Surrogate-model predictions

formula & system & functional & association energy for Al_C(0) + Li_i(+1) → Al_C–Li_i(+1) [eV] \\
\hline
3C-SiC & Al on C's site next to interstitial Li & estimated HSE06 & 0.57 \\